1. monoclinic Ge$_{3}$SSe$_{2}$(010) surface (space group Cc, no. 9): ML-r2SCAN+rVV10 ionization energy 5.0 eV